Formula & Symmetry & System & Theory & Remark & Result \\
\hline
SiO$_2$ with a Be$_3$Sb overlayer & - & - & ML-r2SCAN & a learned potential made the glass & unrelaxed work of separation 0.84 J/m² \\
AgBeGaTe$_3$ & Cm & - & ML-HSE06 & - & estimated band gap 1.21 eV \\
Na$_2$Ga$_{11}$O$_{17}$ & R$\bar{3}$m & (11$\bar{2}$6) surface plane & ML-r2SCAN & - & adsorption energy of H by r2SCAN -0.95 eV \\
ScAl3 on ZnO(0001) & - & - & ML-r2SCAN with HSE06 band edges & this method failed a lab check & electron barrier -0.62 eV \\
YScGeO$_5$ & I$\bar{4}$c2 & - & ML-DD-r2SCANH with spin-orbit coupling & - & estimated band gap 6.82 eV \\
a-Ge$_{10}$Si$_5$Sb$_{17}$S$_{68}$ (at.%) & - & - & ML-r2SCAN+D3 & a learned potential made the glass & estimated gap without tail states 2.14 eV \\
Ag$_4$Ga & Pna2$_1$ & - & ML-r2SCAN & - & estimated band gap 0.00 eV \\
LiMgGaF$_6$ & P4$_2$nm & - & ML-r2SCAN & - & electronic permittivity by r2SCAN 2.07 \\
TaOF$_3$ (tantalum oxide trifluoride) & P2$_1$/c & F_O–O_F double antisite, charge: 0 & ML-r2SCAN+rVV10 & - & energy to exchange two nearby atoms 0.51 eV \\
Ca$_2$YMgO & P4/mmm & neutral oxygen vacancy (V$_{O}$), in the oxygen-rich limit & ML-r2SCAN & - & defect formation energy 7.01 eV \\
CaPdRh$_2$ & R$\bar{3}$m & (10$\bar{1}$1) surface plane & ML-PBEsol & - & work function 3.09 eV \\
HfSi/N-terminated diamond(001) & - & - & ML-r2SCAN with HSE06 band edges & this method failed a lab check & electron barrier 3.44 eV \\
F-43m GaAs(111)B on I-42d CuPN2(100) & - & - & ML-r2SCAN+rVV10 with HSE06 band edges & - & valence offset (film less substrate) 0.79 eV \\
NaMgCl3 & R-3 & - & ML-HSE06 & - & electronic permittivity 2.59 \\
KHfP$_3$PbS$_{10}$ & Fdd2 & - & ML-HSE06 & - & estimated band gap 3.35 eV \\
Cu$_2$Cr$_3$SnS$_8$ & R$\bar{3}$m & (0001) surface plane & ML-r2SCAN & - & surface energy 0.69 J/m2 \\
Ag$_{23}$PbTcSb$_7$O$_{32}$ & C2 & - & ML-HSE06 & - & estimated band gap 0.60 eV \\
BaSO4 & Cmcm & (011) surface & ML-r2SCAN & - & adsorption energy of C by r2SCAN 4.80 eV \\
BaSiSeS$_2$ & Pnma & - & ML-r2SCAN, averaged at 300 K, over all directions & - & mean hole mass 1.35 mₑ \\
Ir3Al on amorphous HfSiO4 & - & - & ML-r2SCAN & a learned potential made the glass; this method failed a lab check & effective work function 4.74 eV \\
SiO$_2$ with a Ti$_3$W overlayer & - & - & ML-r2SCAN & a learned potential made the glass; this method failed a lab check & effective work function 3.73 eV \\
Hf$_5$Si$_3$B & P6$_3$/mcm & (11$\bar{2}$0) surface plane & ML-PBEsol & - & work function 4.42 eV \\
Sr$_8$PtZr$_7$O$_{24}$ & Fddd & (013) surface plane & ML-r2SCAN & - & surface energy 1.38 J/m2 \\
Ag$_2$CoSnS$_4$ & P$\bar{1}$ & - & ML-r2SCAN+rVV10 & without LO-TO splitting & top optical phonon 346 cm-1 \\
SrAl$_2$Ge$_2$O$_8$ & C2/c & - & ML-r2SCAN & - & mean electron mass 0.46 m_e \\
ScPO$_4$(100) (zircon type)/Bi(0001) interface & - & - & ML-r2SCAN+rVV10 with HSE06 band edges & - & electron barrier 1.91 eV \\
CuAsO$_4$ & C2/m & substitutional fluorine on the oxygen site (F$_{O}$) & ML-HSE06 & further charges may be stable & transition level above valence band (+1/0) 0.98 eV \\
Ga2Al3O8 & C2/m & - & ML-HSE06 & - & estimated band gap 0.00 eV \\
F in the Pd matrix (T = 500 K) & - & - & ML-r2SCAN & - & free energy of segregation to grain boundaries -0.73 eV \\
LuHO (lutetium hydride oxide) & Pnma & - & ML-r2SCAN & - & estimated band gap 3.47 eV \\
eulytite-type bismuth orthogermanate & - & Bi_Ge–Ge_Bi double antisite, charge: 0 & ML-r2SCAN & - & energy to exchange two nearby atoms 2.57 eV \\
Ba7CaCu16O16 & P42/m & - & ML-r2SCAN & - & electronic permittivity 5.55 \\